Neural-network predictions for materials that may not exist (not simulated directly):

[ML-r²SCAN+rVV10 and HSE06] triclinic C2H12F6Ba2O6As2U2 (#2): optical birefringence = 0.099
[ML-HSE06] monoclinic BiAu3O6 (#12): optical birefringence = 0.653
[ML-HSE06] Sr2PO3N (Pnma): optical birefringence = 0.028
[ML-HSE06] monoclinic Ca2IrRhO6 (#5): optical birefringence = 0.865
[ML-HSE06] orthorhombic GdLu2TaO7 (#63): optical birefringence = 0.040
[ML-HSE06] GSO (Gd2SiO5): optical birefringence = 0.037
[ML-HSE06] rhombohedral Ag15Pd2Br10N3 (#166): optical birefringence = 0.050
[ML-HSE06] rhombohedral Rb2LiCuSeS3 (#167): optical birefringence = 0.468